Note: every value here is a machine-learned estimate of the named method's result; none was calculated or measured. Some random noise has been added.

Checked the estimated HSE06 pair binding energy for a defect pair in θ-Al2O3 with the Se-on-O substitution next to one Mn atom in place of a host Al atom (remark: all defects neutral) and got 0.40 eV.
With exchange and correlation described by estimated r2SCAN, the work of separation (relaxed separated slabs minus the joined interface, per unit area, with the impurity on its preferred side) for a layer of W(110) on a substrate of CaZrO3(001) (orthorhombic perovskite structure) with F at 3.3 atoms per nm² sandwiched between them (remark: not checked against measurements) is 1.5 J/m².
Entry for Se occupying one Si site at the plane of contact between CoSi and SiGe(001) (remark: an idealized interface): estimated r2SCAN interface segregation energy = about -1.7 eV.
The interfacial segregation energy (energy at the preferred interface site, taking the semiconductor interior as zero) that estimated r2SCAN assigns to the Pd/Ge(001) heterointerface hosting Bi substituting for Ge (remark: an idealized interface) is about -1.53 eV.
The total cluster binding energy that estimated HSE06 assigns to the vacancy-dopant cluster Sb2GaV in germanium (remark: all defects neutral) is about 3.57 eV.
The table lists the estimated HSE06 neutral-pair binding energy for a defect pair in Si (Fd-3m) with N at an interstitial site next to substitutional Hf on the Si site as 2.4 eV.
With exchange and correlation described by estimated r2SCAN, the segregation energy (final minus initial energy as the dopant leaves the semiconductor interior for the best interface site) for the Hf_i defect at the boundary between Si(001) and a film of Sc2Pt (remark: an idealized interface) is -2.69 eV.
When the Ag(001)/Al-ended 211 MAX-type Ti2AlN(0001) stack with 14.2 Mn atoms per square nanometre between the layers (remark: this method has passed no lab check, and failed one on pairs that react) is treated with estimated r2SCAN+rVV10, the relaxed adhesion energy (work per area to split the interface, minimized over which surface keeps the impurity) is 2.6 J/m².
If you need the solute segregation energy (energy with the dopant at its preferred interface site less that with it in the semiconductor) for one Ru atom in an interstitial position at an interface site in the amorphous Y0.9Hf0.1O1.55/SiGe3(001) stack (remark: an idealized interface; a learned potential made the glass), estimated r2SCAN gives -0.40 eV.
Within estimated HSE06, the total binding energy (neutral cluster relative to all its separate neutral parts, positive if bound) for a vacant site bordered by two P and two B in substitutional positions in silicon comes to 4.7 eV.
